Calculated results with some random noise added

## diamond cubic Si [Fd-3m], interstitial H next to interstitial N
approximate HSE06 results
binding energy (positive if they attract) (between neutral defects): 2.91 eV

## HfZrO4 [Pc], C on O's site next to a vacancy of O, an ordered alloy
approximate HSE06 results
remark: the host may rearrange around C_O–v_O(+6); C_O–v_O(+6) may not be converged; the host may rearrange around C_O(+4)
binding energy (positive if they attract) (C_O(+4) + v_O(+2) → C_O–v_O(+6)): -0.51 eV

## α-Al2O3 [R-3c], C on O's site next to La on Al's site
approximate HSE06 results
binding energy (positive if they attract) (between neutral defects): 0.84 eV

## zircon-type HfSiO$_4$, substitutional Al on the Si site complexed with substitutional Al on the Si site
approximate HSE06 results
binding energy (positive if they attract) (Al_Si(-1) + Al_Si(-1) → Al_Si–Al_Si(-2)): -0.37 eV